A fitted model's guesses for known or invented materials.

Within ML-r²SCAN, cubic Ba2HfO6Si (space group Fm-3m) is found to have a ρ_calc of 7.65 g/cm³.
tetragonal Pt4TaZn3 (space group I-4m2) was studied in ML-r²SCAN, where its ρ_calc equals 16.2 g/cm³.
Within ML-r²SCAN, Hf2ZrAgN (space group P4/mmm) is found to have a ρ_calc of 11.0 g/cm³.
tetragonal AlCu15Mg4 (space group P4/mmm) was studied in ML-r²SCAN, where its ρ_calc equals 7.03 g/cm³.
triclinic C13H13NOSe (space group P-1) was studied in ML-r²SCAN+rVV10, where its ρ_calc equals 1.63 g/cm³.
Within ML-r²SCAN, rhombohedral Cd3CoH8K5P2 (space group R-3c) is found to have a ρ_calc of 3.00 g/cm³.
Within ML-r²SCAN+rVV10, triclinic Cl26K15Sc3Sr (space group P-1) is found to have a ρ_calc of 2.17 g/cm³.
TiNi12 (space group I4/mmm) was studied in ML-r²SCAN, where its ρ_calc equals 8.76 g/cm³.
Within ML-r²SCAN+rVV10, monoclinic AgCsKP (space group P2_1/m) is found to have a ρ_calc of 4.16 g/cm³.
Within ML-r²SCAN, orthorhombic Pd3Zr2 (space group Fdd2) is found to have a ρ_calc of 9.4 g/cm³.
Within ML-r²SCAN, tetragonal Ag2Cd5Sb4 (space group P-42m) is found to have a ρ_calc of 6.95 g/cm³.
RbLaMgO3 (space group Cmcm) was studied in ML-r²SCAN+rVV10, where its ρ_calc equals 4.51 g/cm³.
SrFeSn2 (space group R-3m) was studied in ML-r²SCAN, where its ρ_calc equals 6.03 g/cm³.
Within ML-r²SCAN+rVV10, monoclinic CI5Y4 (space group C2/m) is found to have a ρ_calc of 5.45 g/cm³.
Within ML-r²SCAN, orthorhombic C14Ni6Ti3W10 (space group Ama2) is found to have a ρ_calc of 12.2 g/cm³.
Within ML-r²SCAN+rVV10, rhombohedral Pt3Se8 (space group R-3) is found to have a ρ_calc of 8.72 g/cm³.